Machine-learned estimates follow: all values approximate what the named method would give, and none is a calculation or measurement. Some random noise has been added.

In this work, the neutral-pair binding energy (positive when the pair is more stable than its separate neutral parts) for an interstitial W atom as a nearest neighbour of the Au_Si substitutional defect in silicon at the ML-estimated HSE06 level is about 1.8 eV.
Modelling the N_Si substitutional defect and the Ta_i defect on neighbouring sites in SiGe (F-43m) with ML-estimated HSE06, one finds that the defect binding energy (pair and separate parts all uncharged, positive means bound) is 2.6 eV.
At the ML-estimated HSE06 level, the association energy (energy released on pairing, with all species neutral) for Cd at a site normally held by Ge directly beside a single Mn atom replacing Ge in SiGe (F-43m) is 1.2 eV.
The pair stabilization energy (energy saved by combining two neutral defects into a neutral complex) for the first-neighbour pair formed by an extra Pt atom between lattice sites and a substitutional Ca atom in germanium, according to ML-estimated HSE06, is about 1.9 eV.
What does ML-estimated HSE06 give for the association energy (energy released on pairing, with all species neutral) of the Sn_Si substitutional defect and one Au atom in an interstitial position on neighbouring sites in SiGe (F-43m)? 0.34 eV.
At the ML-estimated HSE06 level, the complex binding energy (sum of the two neutral formation energies minus that of the neutral pair) for the 1NN complex of the Ni interstitial with the Cl_i defect in Si is 0.4 eV.
This section concerns the first-neighbour pair formed by the Co interstitial and As occupying one Si site in SiGe, ordered as zinc blende (the real alloy is random), whose neutral binding energy (referenced to the two isolated neutral defects, positive if pairing is favoured) in ML-estimated HSE06 is 0.55 eV.
Method: ML-estimated HSE06; property: pair binding energy (energy of the isolated neutral defects minus that of the neutral pair); structure: the nearest-neighbour pair of C on the Si sublattice and Y on the Si sublattice in Si; value: about 1.9 eV.
[ML-estimated HSE06] The association energy (energy released on pairing, with all species neutral) for the Al_Si substitutional defect paired with the Be-on-Ge substitution at nearest-neighbour distance in SiGe (F-43m) is 0.0 eV.
For Nb at a site normally held by Si next to the Pt interstitial in SiGe, ordered as zinc blende (the real alloy is random), the ML-estimated HSE06 pair dissociation energy (energy needed to split the neutral pair into isolated neutral defects) is 2.39 eV.
For the binding energy (neutral pair relative to its separate neutral parts, positive if bound) of a single F interstitial next to the Pd_Si substitutional defect in Si, ML-estimated HSE06 yields 1.57 eV.
ML-estimated HSE06 | the vanadium interstitial held at a vacancy with one In on neighbouring lattice sites in silicon | capture energy (drop in energy on adding one neutral interstitial to the neutral cluster) | 2.2 eV
The ML-estimated HSE06 prediction for the complex binding energy (sum of the two neutral formation energies minus that of the neutral pair) of the N-on-Ge substitution next to an extra W atom between lattice sites in SiGe (F-43m) is 2.0 eV.
